Estimated by a model fitted to DFT

When a single H interstitial and the In_C substitutional defect side by side in diamond is calculated with ML-predicted HSE06, the association energy for In_C(0) + H_i(+1) → In_C–H_i(+1) is 1.98 eV.
We ran ML-estimated HSE06 on one N atom in place of a host O atom and Sr occupying one Zn site side by side in wurtzite ZnO and found that its binding energy (positive if they attract) (Fermi level at the conduction band's bottom) is -0.3 eV.
When potassium substituting for silicon paired with substitutional phosphorus on the silicon sublattice in 4H-SiC (P63mc) is calculated with ML-HSE06, the defect-pair binding energy for K_Si(0) + P_Si(+1) → K_Si–P_Si(+1) is 0.57 eV.
When a nearest-neighbor pair of substitutional Zn on the Ga sublattice and a Cu_Ga substitution in β-Ga2O3 (C2/m) is calculated with estimated HSE06, the binding energy (positive if they attract) (Fermi level at the host's own trapped hole's level) is 0.28 eV.
We ran ML-predicted HSE06 on one Mg atom in place of a host In atom as a nearest neighbour of a single P interstitial in cubic InP (F-43m) and found that its binding energy associated with Mg_In(-1) + P_i(+3) → Mg_In–P_i(+2) is 1.59 eV.
When Al on Hf's site next to Se on O's site in Hf0.5Zr0.5O2 in hafnia's polar orthorhombic form, with Hf and Zr in alternate (001) planes is calculated with ML-HSE06, the binding energy (positive if they attract) (Al_Hf(-1) + Se_O(+2) → Al_Hf–Se_O(+1)) is 1.87 eV.
We ran ML-predicted HSE06 on the first-neighbour pair formed by one Mg atom in place of a host B atom and a single Cr interstitial in bulk hexagonal BN and found that its binding energy (positive if they attract) (Mg_B(0) + Cr_i(+1) → Mg_B–Cr_i(+1)) is 3.54 eV.
We ran surrogate HSE06 on the nearest-neighbour configuration of one As atom in place of a host O atom and the Cl-on-O substitution in monoclinic ZrO2 (P21/c) and found that its energy gain upon As_O(-1) + Cl_O(+1) → As_O–Cl_O(0) is 0.57 eV.
When a nearest-neighbor pair of interstitial Cl and Y substituting for Sn in tetragonal rutile SnO2 is calculated with ML-predicted HSE06, the binding energy of the pair in charge state 0 is 0.95 eV.
We ran estimated HSE06 on the F_O-Y_Si pair in Si2N2O (Cmc21) and found that its binding energy with pair and constituents neutral is 5.33 eV.
We ran estimated HSE06 on the C_Hf-H_i pair in hafnon, HfSiO4 and found that its binding energy (positive if they attract) (C_Hf(0) + H_i(-1) → C_Hf–H_i(-1)) is 3.58 eV.
When Ga on Al's site next to interstitial Cl in theta-Al2O3 is calculated with estimated HSE06, the energy released by the reaction Ga_Al(0) + Cl_i(+2) → Ga_Al–Cl_i(+2) is 0.1 eV.
We ran ML-predicted HSE06 on one Sn atom in place of a host Ge atom as a nearest neighbour of an extra N atom between lattice sites in SiGe, ordered as zinc blende (the real alloy is random) and found that its binding energy (positive if they attract) (Sn_Ge(0) + N_i(+1) → Sn_Ge–N_i(+1)) is 0.19 eV.
When the 1NN complex of substitutional Se on the As site with the O-on-As substitution in zinc-blende GaAs is calculated with surrogate HSE06, the binding energy associated with O_As(-1) + Se_As(+1) → O_As–Se_As(0) is 0.71 eV.
We ran surrogate HSE06 on the Al_Si-V_Si complex in low quartz (SiO2) and found that its neutral complex dissociation energy is 1.82 eV.
When C on Ti's site next to Se on O's site in anatase (TiO2) is calculated with ML-HSE06, the defect-pair binding energy for C_Ti(0) + Se_O(+8) → C_Ti–Se_O(+8) is 2.23 eV.
We ran ML-predicted HSE06 on a substitutional phosphorus dopant next to the vanadium interstitial in Si and found that its binding energy (positive if they attract) (P_Si(+1) + vanadium_i(0) → P_Si–vanadium_i(+1)) is 0.19 eV.
We ran surrogate HSE06 on La in place of one Ga atom next to Na replacing a Ga atom in wurtzite GaN and found that its complex binding energy, La_Ga(+1) + Na_Ga(0) → La_Ga–Na_Ga(+1) is 0.84 eV.
When a nearest-neighbor pair of C at a Sr site and Be in place of one Sr atom in antiferrodistortive SrTiO3 is calculated with ML-HSE06, the stabilization energy of the pair in Be_Sr(+1) + C_Sr(+3) → Be_Sr–C_Sr(+4) is 0.46 eV.
We ran ML-predicted HSE06 on the P_W-Te_Se complex in bulk 2H-WSe2 and found that its binding energy for E_F pinned at the conduction band's bottom is 0.14 eV.
When a selenium atom occupying an oxygen site beside scandium on the hafnium site in m-HfO2 is calculated with ML-estimated HSE06, the binding energy (positive if they attract) (between neutral defects) is 1.69 eV.
When an oxygen vacancy defect next to vanadium at an interstitial site in periclase (magnesia) is calculated with ML-estimated HSE06, the complex binding energy for Vac_O[0] + vanadium_i[+] → (Vac_O-vanadium_i)[+] (energy released on pairing) is 1.22 eV.
When the N interstitial paired with Ga at a site normally held by Ge at nearest-neighbour distance in diamond-cubic Ge (Fd-3m) is calculated with ML-HSE06, the energy lowering upon pairing, Ga_Ge(-1) + N_i(+1) → Ga_Ge–N_i(0) is 0.75 eV.
We ran ML-estimated HSE06 on the Mn_Al-Ta_Al complex in w-AlN and found that its binding energy, neutral complex from neutral partners is 3.08 eV.